Surrogate-model predictions for real and hypothetical materials.

Compound	Symmetry	Functional	Crystallographic density Dx [g/cm³]
Al1 P1 S1 Se3	No. 1	ML-r2SCAN+rVV10	3.63